Estimated by a model fitted to DFT

Task: estimate the ML-r2SCAN+rVV10 result for SiTe2(0001) on top of LaCd(111).
Answer: ideal work of separation (W_sep) 1.96 J/m^2

Task: estimate the ML-r2SCAN+rVV10 result for SrPd5(0001) on top of Pt(111).
Answer: ideal work of separation (W_sep) 3.74 J/m^2

Task: estimate the ML-r2SCAN+rVV10 result for Nd2O2Se(0001) on top of Ca4As2O(101).
Answer: ideal work of separation (W_sep) 0.83 J/m^2

Task: estimate the ML-r2SCAN+rVV10 result for P63/mmc Ta2AlC(0001) on Im-3m Ta(110).
Answer: ideal work of separation (W_sep) 5.86 J/m^2

Q: What does ML-r2SCAN+rVV10 give for Co2MnAl(111) on top of Ni3Sn4(20-1)?
A: The ideal work of separation (W_sep) is 3.52 J/m^2.

Task: estimate the ML-r2SCAN+rVV10 result for P63/mmc PtSb(10-11) on Fm-3m Co2MnAl(110).
Answer: ideal work of separation (W_sep) 2.84 J/m^2

Task: estimate the ML-r2SCAN+rVV10 result for Fd-3m LaPt2(111) on Cmc21 Si2N2O(100) (remark: this method failed a lab check: work of separation).
Answer: ideal work of separation (W_sep) 3.97 J/m^2

Task: estimate the ML-r2SCAN+rVV10 result for Pd3B(110) on top of LaS(100).
Answer: ideal work of separation (W_sep) 2.2 J/m^2

Task: estimate the ML-r2SCAN+rVV10 result for HfGe2(001) on top of Si(100) (remark: this method failed a lab check: work of separation).
Answer: ideal work of separation (W_sep) 2.52 J/m^2

Task: estimate the ML-r2SCAN+rVV10 result for Pm-3m LuMg(110) on Cmcm Zr3AlN(021).
Answer: ideal work of separation (W_sep) 3.08 J/m^2

Task: estimate the ML-r2SCAN+rVV10 result for Pnma Pt2Ge3(201) on Pm-3n W(110).
Answer: ideal work of separation (W_sep) 4.15 J/m^2

Q: What does ML-r2SCAN+rVV10 give for ScPt3(100) on top of Cr3Si(100)?
A: The ideal work of separation (W_sep) is 4.47 J/m^2.

Q: What does ML-r2SCAN+rVV10 give for Pnma CoB(001) on Cmcm CsCuO(110) (remark: this method failed a lab check: work of separation)?
A: The ideal work of separation (W_sep) is 0.72 J/m^2.

Task: estimate the ML-r2SCAN+rVV10 result for the interface between Fe(110) and Y-terminated aluminium diboride-type YB2(11−21) (remark: this method has passed no lab check, and failed one on pairs that react).
Answer: separation work 2.86 J/m^2

Q: What does ML-r2SCAN+rVV10 give for BaCu2S2(101) on top of La2O2Te(101)?
A: The ideal work of separation (W_sep) is 0.88 J/m^2.

Task: estimate the ML-r2SCAN+rVV10 result for F-43m CdSe(110) on Fddd Sc2Se3(001).
Answer: ideal work of separation (W_sep) 0.47 J/m^2

Task: estimate the ML-r2SCAN+rVV10 result for LaPt2(111) on top of Ti2AlN(0001).
Answer: ideal work of separation (W_sep) 3.43 J/m^2

Q: What does ML-r2SCAN+rVV10 give for cubic NbN(100) on top of ZnF2(100) (remark: this method failed a lab check: work of separation)?
A: The ideal work of separation (W_sep) is 1.48 J/m^2.

Task: estimate the ML-r2SCAN+rVV10 result for Hf(10-11) on top of PdCoO2(01-12).
Answer: ideal work of separation (W_sep) 4.44 J/m^2

Q: What does ML-r2SCAN+rVV10 give for hexagonal NbN(10-10) on top of FePt(100)?
A: The ideal work of separation (W_sep) is 2.89 J/m^2.

Q: What does ML-r2SCAN+rVV10 give for Cu3Al(021) on top of MgSiAs2(110) (remark: this method failed a lab check: work of separation)?
A: The ideal work of separation (W_sep) is 1.63 J/m^2.

Q: What does ML-r2SCAN+rVV10 give for Pd7Se4(110) on top of Sr2ZnN2(110) (remark: this method failed a lab check: work of separation)?
A: The ideal work of separation (W_sep) is 1.59 J/m^2.

Q: What does ML-r2SCAN+rVV10 give for SrCaSi(101) on top of ZnCl2(110)?
A: The ideal work of separation (W_sep) is 1.39 J/m^2.

Task: estimate the ML-r2SCAN+rVV10 result for TaNi2(001) on top of RuSe2(100) (remark: this method failed a lab check: work of separation).
Answer: ideal work of separation (W_sep) 2.41 J/m^2

Q: What does ML-r2SCAN+rVV10 give for Mg2Sn(110) on top of RbPrSe2(10-14)?
A: The ideal work of separation (W_sep) is 0.65 J/m^2.

Q: What does ML-r2SCAN+rVV10 give for MoO3(100) on top of Tm2O2S(0001)?
A: The ideal work of separation (W_sep) is 0.38 J/m^2.

Task: estimate the ML-r2SCAN+rVV10 result for Gd2BiO2(101) on top of ScPt(111).
Answer: ideal work of separation (W_sep) 2.03 J/m^2

Task: estimate the ML-r2SCAN+rVV10 result for LaSb(100) on top of AuSn(10-11).
Answer: ideal work of separation (W_sep) 1.28 J/m^2

Task: estimate the ML-r2SCAN+rVV10 result for Cmcm CsCuO(110) on R-3c IrF3(0001).
Answer: ideal work of separation (W_sep) 1.3 J/m^2

Q: What does ML-r2SCAN+rVV10 give for Pnnm Pd2B(110) on R-3m CuInO2(11-20) (remark: this method failed a lab check: work of separation)?
A: The ideal work of separation (W_sep) is 1.62 J/m^2.

Task: estimate the ML-r2SCAN+rVV10 result for K2Te(111) on top of BAs(111)B.
Answer: ideal work of separation (W_sep) 0.38 J/m^2

Task: estimate the ML-r2SCAN+rVV10 result for YB4(001) on top of β-W(100).
Answer: ideal work of separation (W_sep) 5.28 J/m^2